Surrogate-model predictions for materials that may not exist (not calculations):

(310)-oriented orthorhombic LaGaN surface (Cmcm); ML-BEEF-vdW, on RPBE's structures; adsorption energy of O by BEEF-vdW: -1.72 eV
tetragonal YCo2P2 (I4/mmm); ML-DFT (PBEsol); phonon-limited resistivity at 300 K: 17.5 μΩ cm
trigonal Y2AsP (P3m1); ML-HSE06 hybrid DFT; predicted band gap: 0.00 eV
(221)-oriented cubic Mn3O surface (Pm-3m); ML-r2SCAN meta-GGA; work function: 3.71 eV
tetragonal Cs2Sr3Ho15Zn12Au (P4/mmm); ML-r2SCAN meta-GGA; shear modulus: 22.0 GPa
rhombohedral Mg2SnSe2I2 (R-3m), H at an interstitial site; an ML model of the study of a defect (r²SCAN+rVV10, against HSE06's band edges) (remark: further charges may be stable); defect's formation energy in mid-gap, under the growth that favours it: 1.48 eV
Ga3S4 (P1); ML-DD-RSH-CAM with spin-orbit coupling; predicted band gap: 3.36 eV
monoclinic Cu2Br3Cl (C2/m); ML-r²SCAN+rVV10; electron effective mass: 3.4 electron masses